Predictions of a model fitted to DFT for real and hypothetical materials (not simulated directly).

According to ML-r2SCAN, MgAgAs [Cmmm, #65] has a density of 5.79 g/cm³.
At the ML-r²SCAN+rVV10 level, HfCl3 [P6_3/mcm, #193] shows a density of 4.53 g/cm³.
At the ML-r²SCAN+rVV10 level, YSiBO5 [P2_1/c, #14] shows a density of 4.16 g/cm³.
At the ML-r2SCAN level, Zr2FeGeRh3C [C222, #21] shows a density of 8.94 g/cm³.
At the ML-r2SCAN level, Zr16C15 [R-3m, #166] shows a density of 6.53 g/cm³.
At the ML-r2SCAN level, Cr2Ta3O12 [P2/c] shows a density of 6.82 g/cm³.
At the ML-r²SCAN+rVV10 level, RuWO4P [Cmmm, #65] shows a density of 7.47 g/cm³.
At the ML-r²SCAN+rVV10 level, SrYAgSe3 [P21/m] shows a density of 5.56 g/cm³.